Estimated by a model fitted to DFT

crystal & symmetry & case & theory & remark & result \\
\hline
monoclinic HfO2 & P21/c & N on O's site next to interstitial Na & estimated hybrid DFT (HSE06) & shallow levels aren't counted & charge-state transition level (3+/0) referenced to the VBM 1.46 eV \\
GaN & - & La$_{Ga}$–Hf$_{Ga}$ pair & ML-hybrid DFT (HSE06) & - & pairing energy (Fermi energy at the valence band edge, positive if bound) -0.07 eV \\
GaP & - & vacancy-assisted diffusion of substitutional tungsten on gallium sites, neutral & ML-DFT (r2SCAN) & - & migration barrier 2.41 eV \\
zinc-blende SiGe & F-43m & Mg on Ge's site next to Zn on Si's site, an ordered alloy & ML-estimated hybrid DFT (HSE06) & - & pairing energy (Mg$_{Ge}$′′ + Zn$_{Si}^{×}$ -> (Mg$_{Ge}$–Zn$_{Si}$)′′, positive if bound) 0.71 eV \\
ZnO & - & K$_{i}$–H$_{i}$ pair & estimated hybrid DFT (HSE06) & - & pairing energy (Fermi energy at the conduction band edge, positive if bound) -0.33 eV \\
4H-SiC & - & Fe$_{i}$–Al$_{Si}$ pair & surrogate hybrid DFT (HSE06) & - & pairing energy (Al$_{Si}$′ + Fe$_{i}^{×}$ -> (Al$_{Si}$–Fe$_{i}$)′, positive if bound) 0.18 eV \\
monoclinic Ga$_2$O$_3$ & - & Na$_{Ga}$–Mg$_{Ga}$ pair & surrogate hybrid DFT (HSE06) & shallow levels aren't counted & charge-state transition level (0/-) under the CBM 2.94 eV \\
A-La$_2$O$_3$ & - & Sc$_{La}$–C$_{La}$ pair & ML-hybrid DFT (HSE06) & shallow levels aren't counted & charge-state transition level (4+/3+) under the CBM 4.99 eV \\
α-Al$_2$O$_3$ & R$\bar{3}$c & V$_{Al}$–Fe$_{Al}$ pair & ML-predicted hybrid DFT (HSE06) & shallow levels aren't counted & charge-state transition level (3+/2+) referenced to the VBM 0.09 eV \\
Si & - & Mn$_{i}$–Li$_{i}$ pair & ML-hybrid DFT (HSE06) & - & pairing energy (neutral pair from neutral constituents, positive if bound) 0.49 eV \\
α-quartz SiO$_2$ & P3$_2$21 & Li$_{i}$–As$_{Si}$ pair & ML-hybrid DFT (HSE06) & shallow levels aren't counted & charge-state transition level (2+/+) referenced to the VBM 2.83 eV \\
GaAs & - & Si$_{As}$–Li$_{Ga}$ pair & ML-estimated hybrid DFT (HSE06) & - & pairing energy (Li$_{Ga}$′′ + Si$_{As}$′ -> (Li$_{Ga}$–Si$_{As}$)′′′, positive if bound) -1.1 eV \\
ZnSe & - & As$_{Zn}$–Al$_{Zn}$ pair & ML-hybrid DFT (HSE06) & - & pairing energy (Fermi energy at the valence band edge, positive if bound) -0.17 eV \\
monoclinic ZrO2 & P21/c & As on O's site next to Sr on Zr's site & ML-predicted hybrid DFT (HSE06) & shallow levels aren't counted & charge-state transition level (-/3-) referenced to the VBM 3.08 eV \\
HfZrO4 & Pc & W on Hf's site next to a vacancy of Zr, an ordered alloy & ML-hybrid DFT (HSE06) & shallow levels aren't counted & charge-state transition level (5-/7-) referenced to the VBM 5.44 eV \\
Ge & - & Pd$_{Ge}$–C$_{Ge}$ pair & ML-predicted hybrid DFT (HSE06) & - & pairing energy (C$_{Ge}^{×}$ + Pd$_{Ge}^{×}$ -> (C$_{Ge}$–Pd$_{Ge}$)$^{×}$, positive if bound) 0.46 eV \\
diamond (C) & - & V$_{C}$–Li$_{C}$ pair & ML-estimated hybrid DFT (HSE06) & - & pairing energy (Li$_{C}$′ + V$_{C}$′ -> (Li$_{C}$–V$_{C}$)′′, positive if bound) 7.08 eV \\
c-BN & - & Fe$_{i}$–Y$_{B}$ pair & surrogate hybrid DFT (HSE06) & - & pairing energy (Y$_{B}^{×}$ + Fe$_{i}^{••}$ -> (Y$_{B}$–Fe$_{i}$)$^{••}$, positive if bound) 0.87 eV \\
argutite (GeO$_2$) & - & S$_{O}$–Hf$_{Ge}$ pair & ML-hybrid DFT (HSE06) & - & pairing energy (Hf$_{Ge}^{×}$ + S$_{O}^{×}$ -> (Hf$_{Ge}$–S$_{O}$)$^{×}$, positive if bound) -0.27 eV \\
cubic In$_2$O$_3$ & - & Ga$_{In}$–Ca$_{In}$ pair & ML-estimated hybrid DFT (HSE06) & shallow levels aren't counted & charge-state transition level (+/0) referenced to the VBM 0.42 eV \\
InGaZnO$_4$ & P2/m & Sb$_{Ga}$–Ag$_{Ga}$ pair, atomically ordered alloy & ML-predicted hybrid DFT (HSE06) & - & pairing energy (Ag$_{Ga}$′′ + Sb$_{Ga}^{••}$ -> (Ag$_{Ga}$–Sb$_{Ga}$)$^{×}$, positive if bound) 1.5 eV \\
cubic CaF$_2$ & - & complex of a vanadium interstitial defect and the fluorine vacancy & ML-hybrid DFT (HSE06) & - & pairing energy (V$_{F}^{×}$ + vanadium$_{i}^{×}$ -> (V$_{F}$–vanadium$_{i}$)$^{×}$, positive if bound) 1.32 eV \\
rutile SnO2 & P42/mnm & F on O's site next to Re on Sn's site & ML-estimated hybrid DFT (HSE06) & - & pairing energy (Fermi energy at the valence band edge, positive if bound) -1.17 eV \\
MgO & - & Be$_{i}$–As$_{O}$ pair & ML-estimated hybrid DFT (HSE06) & shallow levels aren't counted & charge-state transition level (2+/+) referenced to the VBM 1.75 eV \\